Approximate values: calculated results with some random noise added.

With exchange and correlation described by approximate HSE06, the dopant energy at the interface relative to that in bulk Si0.5Ge0.5 for Ga in place of Ge or Si at the interface of Si0.5Ge0.5 on Si(001) (1.69×10¹⁴ per cm²) (remark: the alloy is an ordered stand-in) is about 0.0 eV.
When monolayer SnSe2 on Cu(110) (remark: the sheet didn't stay whole) is treated with approximate r2SCAN+rVV10, the rigid work of separation is 3.49 J m-2.
System: V_Mg–Na_Mg in MgO (magnesium oxide); functional: approximate HSE06; Ec − ε(1-/0): about 5.8 eV.
The short answer is that the approximate HSE06 Ec − ε(1-/0) for Al on Y's site next to a vacancy of O in cubic Y2O3 (Ia-3) is about 0.65 eV.
For Ga migration by the vacancy mechanism in W (Im-3m, bcc, on W's site, paired with a vacancy of W), the approximate r2SCAN binding energy between a solute atom and a vacancy (positive if favourable) is 0.41 eV.
For antimony diffusing interstitially in zinc-blende ZnS (F-43m, No. 216, q = +1), the 3D migration barrier expected from approximate HSE06 is 0.7 eV.
Note that the approximate HSE06 metastable Ec − ε(1+/2+) for F_i–Ge_Zr in monoclinic zirconia (remark: Ge_Zr–F_i(+2) can rearrange into a lower defect; Ge_Zr–F_i can rearrange into a lower defect; the host may rearrange around Ge_Zr–F_i(+2)) is about 4.88 eV.
Within the approximate r2SCAN+rVV10 approximation, the work of separation (WoS) for TiW (100) [bcc (100)] on SiO2 (001) [P41212] (remark: this method failed a lab check: work of separation) takes the value 2.11 J m-2.
The approximate r2SCAN value of the (0 0 1) in-plane migration barrier for sulfur diffusing interstitially in ordered zinc-blende InGaAs2 (P-4m2, No. 115, q = 0) is 1.33 eV.
Going by approximate HSE06, the Eb (neutral pair from neutral constituents, energy released on pairing) for C on Ga's site next to S on N's site in wurtzite GaN (P63mc) (remark: the host may rearrange around C_Ga–S_N(0)) should be 1.44 eV.
Note on sulfur diffusing interstitially in β-gallium oxide (C2/m, No. 12, q = 0): barrier to migration in the [0 1 0] direction with approximate r2SCAN is about 0.29 eV.
For F_i at the Ge/Si(110) heterointerface (2D concentration of 1.59×10¹⁴ atoms per cm²), the interstitial energy in the silicon interior with respect to the main interface site at the approximate r2SCAN level of theory is about 0.0 eV.
In this work, the vacancy formation energy for vacancy-assisted diffusion of substitutional niobium on copper sites in Cu (copper) at the approximate r2SCAN level is about 1.5 eV.
Checked the approximate HSE06 ε(0/1+) − Ev for the complex formed by silicon-site vanadium and a carbon-on-silicon antisite defect in 4H-silicon carbide and got 1.20 eV.
